These calculated values have been blurred a little, so none is exact

formula & symmetry & system & functional & hopping barrier for long-range diffusion (in all three dimensions) [eV] \\
\hline
Ru & P63/mmc & cobalt migration by the vacancy mechanism, hcp, on Ru's site, paired with a vacancy of Ru & approximate r2SCAN & 2.31 \\